At the ML-DFT-PBEsol level, the (118) surface plane of NiPd3Si4 (space group Pnma) shows a specific surface energy of 1.52 J/m².
According to ML-DFT-r2SCAN, the (021) surface plane of La3ZnSi2 (space group Pnma) has a specific surface energy of 0.94 J/m².